Estimated by a model fitted to DFT

| Compound | Symmetry | System | Method | Remark | Result |
|---|---|---|---|---|---|
| cubic C | Fd-3m, no. 227 | substitutional S next to a Cu interstitial defect | ML-hybrid DFT (HSE06) | - | association energy for S_C⁺² + Cu_i⁺¹ ⇌ (S_C-Cu_i)⁺³ (positive means attraction) -2.4 eV |
| zinc-blende CdTe | F-43m, no. 216 | substitutional Br on the Te site next to substitutional Sr on the Cd site | ML-predicted hybrid DFT (HSE06) | - | association energy for Br_Te⁺¹ + Sr_Cd⁰ ⇌ (Br_Te-Sr_Cd)⁺¹ (positive means attraction) 0.34 eV |
| alpha-quartz SiO2 | P3_221, no. 154 | substitutional As on the Si site next to substitutional B on the Si site | ML-hybrid DFT (HSE06) | shallow levels aren't counted | donor level (+1/0) above Ev 0.73 eV |
| rutile SnO2 | P4_2/mnm, no. 136 | Te–vacancy pair moving on the O sublattice, q=0 | estimated hybrid DFT (HSE06) | - | migration barrier 3.32 eV |
| theta-Al2O3 | C2/m, no. 12 | substitutional Ga on the Al site next to a Ni interstitial defect | surrogate hybrid DFT (HSE06) | shallow levels aren't counted | double donor level (+2/+1) above Ev 2.17 eV |
| wurtzite AlN | P63mc | C on Al's site next to O on N's site | ML-hybrid DFT (HSE06) | - | association energy for C_Al⁻¹ + O_N⁺¹ ⇌ (C_Al-O_N)⁰ (positive means attraction) 2.19 eV |
| rutile GeO2 | P4_2/mnm, no. 136 | interstitial B diffusion, q=-1 | ML-predicted DFT (r2SCAN) | - | migration barrier 1.61 eV |
| hcp Ti | P6_3/mmc, no. 194 | C–vacancy pair moving on the Ti sublattice | ML-estimated DFT (r2SCAN) | - | migration barrier 1.47 eV |
| 3C-SiC | - | substitutional Ga on the C site next to substitutional O on the C site | ML-estimated hybrid DFT (HSE06) | shallow levels aren't counted | donor level (+1/0) above Ev 2.18 eV |
| hexagonal GaN | - | substitutional Na on the Ga site next to substitutional S on the N site | ML-hybrid DFT (HSE06) | - | association energy for neutral defects (positive means attraction) 3.55 eV |
| zinc-blende GaAs | F-43m, no. 216 | substitutional Mg on the Ga site next to a C interstitial defect | ML-hybrid DFT (HSE06) | - | association energy for EF at the CBM (positive means attraction) 0.14 eV |
| monoclinic Ga2O3 | - | substitutional Cu on the Ga site next to substitutional In on the Ga site | ML-hybrid DFT (HSE06) | - | association energy for Fermi level at the host's own trapped hole's level (positive means attraction) 0.03 eV |
| bixbyite In2O3 | Ia-3 | Si on In's site next to Sr on In's site | estimated hybrid DFT (HSE06) | shallow levels aren't counted | double donor level (+2/+1) above Ev 0.33 eV |
| monoclinic ZrO2 | - | substitutional N on the O site next to a Fe interstitial defect | surrogate hybrid DFT (HSE06) | shallow levels aren't counted | transition level (+7/+5) above Ev 1 eV |
| monoclinic HfO2 | P2_1/c, no. 14 | substitutional Ti on the Hf site next to a K interstitial defect | surrogate hybrid DFT (HSE06) | shallow levels aren't counted | donor level (+1/0) above Ev 3.38 eV |
| monoclinic HfZrO4 | Pc, no. 7 | substitutional B on the Hf site next to substitutional Re on the Zr site, atomically ordered alloy | ML-predicted hybrid DFT (HSE06) | shallow levels aren't counted | triple donor level (+3/+2) above Ev 0.57 eV |
| bixbyite Sc2O3 | Ia-3, no. 206 | Sb–vacancy pair moving on the Sc sublattice, q=-1 | surrogate DFT (r2SCAN) | - | migration barrier 2.9 eV |
| zinc-blende ZnS | F-43m, no. 216 | substitutional Na on the Zn site next to a vanadium interstitial defect | estimated hybrid DFT (HSE06) | shallow levels aren't counted | acceptor level (0/-1) above Ev 3.34 eV |
| sinoite (Si2N2O) | - | substitutional Ca on the Si site next to substitutional Ta on the Si site | ML-predicted hybrid DFT (HSE06) | - | association energy for Ca_Si⁻² + Ta_Si⁻¹ ⇌ (Ca_Si-Ta_Si)⁻³ (positive means attraction) -0.65 eV |
| zinc-blende GaP | F-43m, no. 216 | interstitial Ru diffusion, q=0 | ML-hybrid DFT (HSE06) | - | migration barrier 0.98 eV |
| rutile TiO2 | P42/mnm | Ge on Ti's site next to a vacancy of O | ML-hybrid DFT (HSE06) | - | association energy for Ge_Ti⁰ + Va_O⁺¹ ⇌ (Ge_Ti-Va_O)⁺¹ (positive means attraction) 0.06 eV |
| zinc-blende SiGe | - | Co interstitial defect next to an O interstitial defect, atomically ordered alloy | estimated hybrid DFT (HSE06) | - | association energy for EF at the CBM (positive means attraction) 0.37 eV |
| tungstenite (WS2) | P6_3/mmc, no. 194 | substitutional Si on the S site next to an O interstitial defect | ML-hybrid DFT (HSE06) | - | association energy for Si_S⁻² + O_i⁰ ⇌ (Si_S-O_i)⁻² (positive means attraction) 0.59 eV |
| WSe2 | P63/mmc | Fe migration by the interstitial mechanism, bulk 2H, charge +2 | ML-hybrid DFT (HSE06) | - | migration barrier 0.85 eV |